Estimated by a model fitted to DFT

α-quartz silica (space group No. 154), Cu hopping between interstitial positions, charge state 0
functional: estimated r2SCAN meta-GGA
migration barrier: 0.14 eV

zircon-type ZrSiO4 (space group No. 141), Fe hopping between interstitial positions, charge state +2
functional: ML-estimated r2SCAN meta-GGA
migration barrier: 0.42 eV

wurtzite beryllium oxide (space group No. 186), vacancy-assisted diffusion of substitutional Zr on Be sites, charge state 0
functional: surrogate r2SCAN meta-GGA
migration barrier: 2.97 eV

tetragonal zirconia (space group No. 137), Te hopping between interstitial positions, charge state +2
functional: surrogate r2SCAN meta-GGA
migration barrier: 1.58 eV